Learned estimates of DFT results for materials that may not exist (not simulated directly).

monoclinic Zr$_{3}$Au$_{4}$Al$_{2}$ (#12)
functional: ML-r²SCAN
interband ε$_{2}$ at 3 eV: 11.7

hexagonal NiSe (#187)
functional: ML-r²SCAN
interband ε$_{2}$ at 3 eV: 5.85

monoclinic Ba$_{21}$Y$_{3}$P$_{4}$Au$_{8}$ (#12)
functional: ML-r²SCAN
interband ε$_{2}$ at 3 eV: 4.89

orthorhombic VMnCoIr (#47)
functional: ML-r²SCAN
interband ε$_{2}$ at 3 eV: 25.5

monoclinic Cu$_{3}$SiSe$_{2}$Te$_{2}$ (#5)
functional: ML-r²SCAN
interband ε$_{2}$ at 3 eV: 4.56

tetragonal Ta$_{4}$NiSi (#124)
functional: ML-r²SCAN
interband ε$_{2}$ at 3 eV: 18.1

cubic Pt$_{3}$Ru$_{2}$ (#213)
functional: ML-r²SCAN
interband ε$_{2}$ at 3 eV: 16.6

BaCa2Al9 (R-3m)
functional: ML-r²SCAN
interband ε$_{2}$ at 3 eV: 14.1

monoclinic Cu$_{3}$Ti$_{7}$Si$_{4}$ (#12)
functional: ML-r²SCAN
interband ε$_{2}$ at 3 eV: 13.7

tetragonal LaTa$_{2}$O$_{2}$ (#139)
functional: ML-r²SCAN
interband ε$_{2}$ at 3 eV: 10.2

trigonal Sr$_{3}$AgBi$_{2}$O$_{9}$ (#164)
functional: ML-r²SCAN
interband ε$_{2}$ at 3 eV: 3.07

rhombohedral Fe$_{9}$CoAl$_{4}$ (#166)
functional: ML-r²SCAN
interband ε$_{2}$ at 3 eV: 13.3

tetragonal BaRhGa$_{6}$ (#123)
functional: ML-r²SCAN
interband ε$_{2}$ at 3 eV: 13.3

tetragonal ZrNi$_{15}$Co$_{4}$ (#123)
functional: ML-r²SCAN
interband ε$_{2}$ at 3 eV: 15.1

trigonal Sr$_{3}$Ni$_{2}$Cu$_{2}$Sb$_{4}$ (#164)
functional: ML-r²SCAN
interband ε$_{2}$ at 3 eV: 8.4

rhombohedral Sr$_{2}$CoCu$_{6}$Ga (#166)
functional: ML-r²SCAN
interband ε$_{2}$ at 3 eV: 7.60

hexagonal Ta$_{2}$BGe (#194)
functional: ML-r²SCAN
interband ε$_{2}$ at 3 eV: 15.3

La5AsSe4 (Immm)
functional: ML-r²SCAN
interband ε$_{2}$ at 3 eV: 2.97

hexagonal MnN (#194)
functional: ML-r²SCAN
interband ε$_{2}$ at 3 eV: 9.7

tetragonal Ir$_{5}$Ag$_{4}$O (#123)
functional: ML-r²SCAN
interband ε$_{2}$ at 3 eV: 11.6

orthorhombic Ti$_{2}$Rh$_{5}$W (#38)
functional: ML-r²SCAN
interband ε$_{2}$ at 3 eV: 32.8

monoclinic La$_{2}$AlZn$_{5}$Sn$_{2}$Au (#12)
functional: ML-r²SCAN
interband ε$_{2}$ at 3 eV: 17.4

orthorhombic La$_{3}$Ga$_{3}$In$_{2}$ (#63)
functional: ML-r²SCAN
interband ε$_{2}$ at 3 eV: 13.4

tetragonal Ba$_{2}$Sc$_{3}$AuIn$_{4}$ (#115)
functional: ML-r²SCAN
interband ε$_{2}$ at 3 eV: 9.8